Output of a DFT surrogate for known or invented materials

* Si<sub>0.9</sub>Al<sub>0.1</sub>O<sub>1.95</sub>/monolayer molybdenum ditelluride interface: ML-r2SCAN with hybrid band edges (remark: a learned potential made the glass; this method failed a lab check) conduction band offset (CBO, the insulator relative to the semiconductor) 2.33 eV
* amorphous Si0.8Hf0.2O1.22N0.52 on GaN: ML-r2SCAN with hybrid band edges (remark: a learned potential made the glass; this method failed a lab check) conduction band offset (CBO, the insulator relative to the semiconductor) 2.89 eV